Predictions of a model fitted to DFT (not simulated directly)

Formula & Functional & Remark & Threshold voltage shift [V] \\
\hline
SiO$_2$/HfO$_2$ (amorphous, oxide dipole layer with Sc/Na = 75/25) & ML-r²SCAN & a learned potential made the glass; this method failed a lab check; the HfO2 is largely crystalline & -0.622 \\
amorphous SiO2/HfO2 with an oxide layer of 75% In and 25% V & ML-r²SCAN & a learned potential made the glass; this method failed a lab check; the HfO2 is largely crystalline & -0.130 \\
a-SiO$_2$/a-HfO$_2$ interface with Ca–Gd oxide interlayer (cation ratio 50:50, total cation dose 10.9×10¹⁴ cm⁻²) & ML-r²SCAN & a learned potential made the glass; this method failed a lab check; the HfO2 is largely crystalline & -0.694 \\
amorphous SiO2/HfO2 with an oxide layer of 75% Ti and 25% Tc & ML-r²SCAN & a learned potential made the glass; this method failed a lab check; the HfO2 is largely crystalline & -0.243 \\
a-SiO$_2$/a-HfO$_2$ interface with In–W oxide interlayer (cation ratio 50:50, total cation dose 10.9×10¹⁴ cm⁻²) & ML-r²SCAN & a learned potential made the glass; this method failed a lab check; the HfO2 is largely crystalline & -0.205 \\
SiO$_2$/HfO$_2$ (amorphous, oxide dipole layer with Ti/Hg = 75/25) & ML-r²SCAN & a learned potential made the glass; this method failed a lab check; the HfO2 is largely crystalline & -0.425 \\
amorphous SiO2/HfO2 with an oxide layer of 75% W and 25% P & ML-r²SCAN & a learned potential made the glass; this method failed a lab check; the HfO2 is largely crystalline & -0.269 \\
SiO$_2$/HfO$_2$ (amorphous, oxide dipole layer with La/Ti = 75/25) & ML-r²SCAN & a learned potential made the glass; this method failed a lab check; the HfO2 is largely crystalline & -0.496 \\